Estimated by a model fitted to DFT

ML-r²SCAN+rVV10 predicts that P2/c InTaO4(010) on P63/mmc K3As(0001) has a work of separation of 0.84 J/m².
ML-r²SCAN+rVV10 predicts that monoclinic Sr2Ru3O10 (100) on top of fcc aluminum (100) has a work of separation of 3 J/m².